Estimated by a model fitted to DFT

Crystal  Space group  System  Functional  Result
θ-Al2O3  -  -2 state of mobile interstitial Ge  ML-r2SCAN  diffusion barrier 0.54 eV
SiC  P63mc  vacancy-mediated sulfur diffusion, 4H, on Si's site, paired with a vacancy of Si, charge 0  ML-estimated r2SCAN  migration enthalpy 5.18 eV